SrRhV2Ga4 in R-3m
functional: ML-r²SCAN
lowest plasmon energy: 14.5 eV

Sr2In3Sn3 in Pmmm, #47
functional: ML-r²SCAN
lowest plasmon energy: 11.8 eV

CaPtAu in I4mm, #107
functional: ML-r²SCAN
lowest plasmon energy: 10.8 eV

SrRhYSn in R3m
functional: ML-r²SCAN
lowest plasmon energy: 11.5 eV